# Predictions of a model fitted to DFT for real and hypothetical materials

According to ML-r2SCAN meta-GGA, PrBiHf2O7 (space group P3121) has a bulk modulus of 156 GPa. According to ML-r2SCAN+rVV10, Tl4As3Se (space group Imm2) has a bulk modulus of 35.2 GPa. According to ML-r2SCAN meta-GGA, HfVTi6 (space group Fm-3m) has a bulk modulus of 104 GPa. According to ML-r2SCAN meta-GGA, Ca2Mn4RhY3 (space group P-4m2) has a bulk modulus of 47.5 GPa. At the ML-r2SCAN+rVV10 level, Y4PtTe2S (space group P2/m) shows a bulk modulus of 73 GPa. According to ML-r2SCAN+rVV10, CuFrP2Se6 (space group P-31c) has a bulk modulus of 19.1 GPa. At the ML-r2SCAN meta-GGA level, C14H14O3 (space group P-1) shows a bulk modulus of 11.1 GPa. According to ML-r2SCAN meta-GGA, MgIr4Y2Ge (space group P4/mmm) has a bulk modulus of 169 GPa. At the ML-r2SCAN meta-GGA level, BaCo2Ge2 (space group I4/mmm) shows a bulk modulus of 58 GPa. According to ML-r2SCAN meta-GGA, Ca4Ta4V3PO24 (space group Pna21) has a bulk modulus of 99 GPa. According to ML-r2SCAN meta-GGA, GeLiNbOs (space group F-43m) has a bulk modulus of 199 GPa. At the ML-r2SCAN+rVV10 level, GaO5Tb6 (space group C2/m) shows a bulk modulus of 133 GPa. At the ML-r2SCAN meta-GGA level, CuNi3Ge7Pt (space group P4mm) shows a bulk modulus of 130 GPa. According to ML-r2SCAN+rVV10, BaSm2Se4 (space group Pnma) has a bulk modulus of 54 GPa. At the ML-r2SCAN meta-GGA level, Pd3CrB4 (space group Imm2) shows a bulk modulus of 215 GPa. At the ML-r2SCAN+rVV10 level, Ir2O7Sn (space group C2/c) shows a bulk modulus of 210 GPa.